Machine-learning estimates, not calculations

ML-HSE gives As migration by the interstitial mechanism in Al2O3 in R-3c (corundum, charge +1) a migration barrier of 2.14 eV.
surrogate HSE gives interstitial vanadium diffusion in cubic YAG (Y₃Al₅O₁₂) in Ia3̄d (garnet, q=+3) a migration barrier of 1.21 eV.
ML-estimated r²SCAN gives interstitial Se diffusion in monoclinic hafnium oxide (HfO₂) in P2₁/c (monoclinic, q=-2) a migration barrier of 2.01 eV.
estimated HSE gives interstitial Ge diffusion in hexagonal beryllium oxide (BeO) in P6₃mc (wurtzite, q=-2) a migration barrier of 1.64 eV.
estimated HSE predicts that interstitial Bi diffusion in monoclinic gallium oxide (Ga₂O₃) in C2/m (β-phase, q=+5) has a migration barrier of 1.94 eV.
surrogate r²SCAN predicts that interstitial B diffusion in cubic yttrium oxide (Y₂O₃) in Ia3̄ (bixbyite, q=+3) has a migration barrier of 1.73 eV.
ML-r²SCAN gives vacancy-assisted diffusion of substitutional Mg on C sites in cubic titanium carbide (TiC) in Fm3̄m (rock-salt) a migration barrier of 4.49 eV.
ML-estimated r²SCAN gives interstitial Ti diffusion in cubic boron arsenide (BAs) in F4̄3m (zinc-blende, q=+2) a migration barrier of 2.54 eV.
ML-predicted r²SCAN predicts that vacancy-assisted diffusion of substitutional Hf on Si sites in cubic silicon (Si) in Fd3̄m (diamond-cubic, q=+1) has a migration barrier of 2.27 eV.
ML-r²SCAN gives vacancy-assisted diffusion of substitutional As on Se sites in cubic zinc selenide (ZnSe) in F4̄3m (zinc-blende, q=0) a migration barrier of 1.98 eV.
surrogate r²SCAN predicts that vacancy-assisted diffusion of substitutional S on Ti sites in hexagonal titanium (Ti) in P6₃/mmc (hcp) has a migration barrier of 1.19 eV.
ML-r²SCAN gives interstitial Fe diffusion in tetragonal titanium dioxide (TiO₂) in I4₁/amd (anatase, q=+1) a migration barrier of 0.65 eV.
ML-r²SCAN gives interstitial Pd diffusion in trigonal germanium dioxide (GeO₂) in P3₁21 (α-quartz, q=+3) a migration barrier of 0.77 eV.
estimated r²SCAN gives interstitial Hf diffusion in orthorhombic yttrium fluoride (YF₃) in Pnma (orthorhombic, q=+2) a migration barrier of 1.74 eV.
ML-estimated r²SCAN gives As migration by the interstitial mechanism in In2O3 in Ia-3 (bixbyite, charge +1) a migration barrier of 1.24 eV.
estimated HSE gives interstitial Se diffusion in hexagonal gallium nitride (GaN) in P6₃mc (wurtzite, q=+2) a migration barrier of 1.28 eV.
ML-estimated r²SCAN gives interstitial Mn diffusion in cubic germanium (Ge) in Fd3̄m (diamond-cubic, q=+1) a migration barrier of 0.38 eV.
ML-predicted HSE predicts that interstitial F diffusion in hexagonal tungsten disulfide (WS₂) in P6₃/mmc (bulk 2H, q=+1) has a migration barrier of 1.56 eV.
surrogate r²SCAN predicts that interstitial Ni diffusion in cubic calcium fluoride (CaF₂) in Fm3̄m (fluorite-type, q=+1) has a migration barrier of 1.63 eV.
surrogate HSE gives interstitial Co diffusion in hexagonal silicon carbide (SiC) in P6₃mc (4H, q=+2) a migration barrier of 2.4 eV.
ML-HSE gives vacancy-assisted diffusion of substitutional Mg on Zn sites in cubic zinc telluride (ZnTe) in F4̄3m (zinc-blende, q=-2) a migration barrier of 1.3 eV.
ML-estimated r²SCAN predicts that vacancy-assisted diffusion of substitutional P on Al sites in cubic aluminum (Al) in Fm3̄m (fcc) has a migration barrier of 0.9 eV.
estimated r²SCAN gives interstitial Co diffusion in cubic carbon (C) in Fd3̄m (diamond-cubic, q=+3) a migration barrier of 1.83 eV.
estimated HSE predicts that vacancy-assisted diffusion of substitutional Zr on Ga sites in cubic gallium antimonide (GaSb) in F4̄3m (zinc-blende, q=+1) has a migration barrier of 2.02 eV.